Surrogate-model predictions

{"formula": "P21/c Ba2TiO4(10-1) on Pm-3m Sr3BiN(110)", "xc": "estimated r²SCAN+rVV10", "work of separation [J/m²]": 0.94}
{"formula": "cubic SrTl(100)/tetragonal BaMoO₄(101) interface", "xc": "estimated r²SCAN+rVV10", "remark": "this method failed a lab check: work of separation", "work of separation [J/m²]": 0.88}
{"formula": "tetragonal Mo₃B₂(100)/tetragonal CdZnTe₂(001) [zincblende (100)] interface", "xc": "estimated r²SCAN+rVV10", "remark": "this method failed a lab check: work of separation", "work of separation [J/m²]": 2.5}
{"formula": "bcc Mo(100)/hexagonal Ti(101̄0) interface", "xc": "estimated r²SCAN+rVV10", "work of separation [J/m²]": 5.26}
{"formula": "orthorhombic AuSn₄(110)/CrB-type TaB(010) interface", "xc": "estimated r²SCAN+rVV10", "work of separation [J/m²]": 3.42}
{"formula": "film of Pb(111) on NaF(110) (rock salt structure)", "xc": "estimated r²SCAN+rVV10", "remark": "this method failed a lab check: a work of adhesion's change between two substrates", "work of separation [J/m²]": 0.33}
{"formula": "cubic BaZrO₃(110)/monoclinic As₂Se₃(010) interface", "xc": "estimated r²SCAN+rVV10", "work of separation [J/m²]": 0.6}
{"formula": "film of Ti(0001) on LaGaO₃(120) (orthorhombic perovskite structure)", "xc": "estimated r²SCAN+rVV10", "remark": "this method failed a lab check: a work of adhesion's change between two substrates", "work of separation [J/m²]": 3.28}